Surrogate-model predictions

Pm-3m HfRu(110) on I4_122 CdAs2(100); ML-estimated r²SCAN+rVV10 (remark: this method failed a lab check: work of separation); work per unit area to separate the interface into two free surfaces: 2.52 J/m²
interface between Ce(111) and PtSi(011) (MnP type); ML-estimated r²SCAN+rVV10 (remark: this method has passed no lab check, and failed one on pairs that react); reversible work per unit area to separate the interface into two free surfaces: 3.34 J/m²
Pnnm CrB4(101) on Fm-3m La(100); ML-estimated r²SCAN+rVV10; work per unit area to separate the interface into two free surfaces: 3.59 J/m²
Pm-3m ThRh3(100) on Fm-3m PbS(100); ML-estimated r²SCAN+rVV10 (remark: this method failed a lab check: work of separation); work per unit area to separate the interface into two free surfaces: 3.13 J/m²